Estimated by a model fitted to DFT

{"formula": "K(110) on La2SiO5(100) (X1 oxyorthosilicate structure)", "xc": "surrogate r2SCAN+rVV10", "remark": "this method failed a lab check: a work of adhesion's change between two substrates", "work of separation [J/m2]": 0.56}
{"formula": "tetragonal iridium oxide (100) covered by hexagonal titanium diboride (101̄2)", "xc": "surrogate r2SCAN+rVV10", "work of separation [J/m2]": 4.28}
{"formula": "Pmmn RuB2(100) on P63/mmc Sc2O2S(0001)", "xc": "surrogate r2SCAN+rVV10", "remark": "this method failed a lab check: work of separation", "work of separation [J/m2]": 1.33}
{"formula": "indium monoselenide (0001) (P6₃/mmc) covered by tetragonal tungsten disilicide (110)", "xc": "surrogate r2SCAN+rVV10", "remark": "this method failed a lab check: work of separation", "work of separation [J/m2]": 0.69}